Estimates, from a fitted model

Each compound, then its ML-estimated bulk modulus [GPa]
CRe3 394
TlSmSe2 40.0
LaMn0.9Al0.1O3 137
Cs2SBr6 13.5
PrRu3.8Fe0.2Ge12 132
Zn22Re 89
Er2Ge4CN6 120
Sn0.84Co0.16O2 205
BrH4NO6P4 (space group P6/mmm) 18.6
SbAs3O9 42.5
hexagonal Co3N 206
PdRh3 244
Rb2SiH2O4 31.6
LaSe3 47.1
Hf5P3 155
cubic K0.94Cs0.06F (space group #225) 30.8
Nb2BiC 159
BaCoP (space group P213) 73
Nb0.01V0.99S1.043 117
Hg3BrO 35.5
NdB0.99Al0.01MoO6 102
Cr3Fe2As8 106
orthorhombic Al2.01SiO4.43F1.8H0.2 (space group #62) 165
Bi3BrH 27.9